Learned estimates of DFT results:

Calculations on Fm-3m GdSb(100) on P-3m1 SrMg2N2(0001) with ML-r²SCAN+rVV10 with HSE06 band edges (remark: this method failed a lab check; 4f levels left out) yield an electron barrier of 1.63 eV.
With ML-r²SCAN+rVV10 with HSE06 band edges, we obtain for the Zr (0001) (P6_3/mmc)/SrBi2Ta2O9 (100) (Cmc2_1) interface (remark: this method failed a lab check) an electron barrier of 0.69 eV.
Calculations on the LuPd (110) (Pm-3m)/Ba2ZnN2 (001) (I4/mmm) interface with ML-r²SCAN+rVV10 with HSE06 band edges (remark: this method failed a lab check) yield an electron barrier of 0.20 eV.
Calculations on the TaGe2 (10-10) (P6_222)/GeTe (11-20) (R3m) interface with ML-r²SCAN+rVV10 with HSE06 band edges (remark: this method failed a lab check) yield an electron barrier of 0.60 eV.
With ML-r²SCAN+rVV10 with HSE06 band edges, we obtain for the Cu2GeTe3 (101) (Imm2)/BaF2 (111) (Fm-3m) interface (remark: this method failed a lab check) an electron barrier of 3.56 eV.
With ML-r²SCAN+rVV10 with HSE06 band edges, we obtain for the TiN (100) (Fm-3m)/ZnCl2 (110) (Pna2_1) interface (remark: this method failed a lab check) an electron barrier of 1.14 eV.
With ML-r²SCAN+rVV10 with HSE06 band edges, we obtain for Pnnm NiSb2(010) on R3c LiTaO3(11-20) (remark: this method failed a lab check) an electron barrier of 1.25 eV.
With ML-r²SCAN+rVV10 with HSE06 band edges, we obtain for the Mo5Si3 (101) (I4/mcm)/Sr3SiO5 (110) (P4/ncc) interface (remark: this method failed a lab check) an electron barrier of 2.74 eV.